Approximate values from a learned model for possibly hypothetical materials:

Q: What does ML-r2SCAN meta-GGA give for HoCo₂₃Si₂Ge₁₂ [P4/mmm]?
A: The intrinsic resistivity at 300 K is 51 μΩ-cm.

Task: estimate the ML-r2SCAN meta-GGA result for ZrCoIn₅ [P4/mmm].
Answer: intrinsic resistivity at 300 K 18.0 μΩ-cm

Task: estimate the ML-DFT (PBEsol) result for ZrMn₆Fe₆ [Cm].
Answer: intrinsic resistivity at 300 K 124 μΩ-cm

Task: estimate the ML-DFT (PBEsol) result for Mo5Pd [Cmmm].
Answer: intrinsic resistivity at 300 K 23.4 μΩ-cm

Q: What does ML-r2SCAN meta-GGA give for Ti₂ZnB₃ [Imm2]?
A: The intrinsic resistivity at 300 K is 14.2 μΩ-cm.

Task: estimate the ML-DFT (PBEsol) result for Sc2HfVOs4 [P4/mmm].
Answer: intrinsic resistivity at 300 K 5.6 μΩ-cm

Q: What does ML-r2SCAN meta-GGA give for Li6Pd5As [C2/m]?
A: The intrinsic resistivity at 300 K is 13.0 μΩ-cm.

Q: What does ML-r2SCAN meta-GGA give for ordered Hf₁.₅Zr₀.₅Mn [P4/mmm]?
A: The intrinsic resistivity at 300 K is 60 μΩ-cm.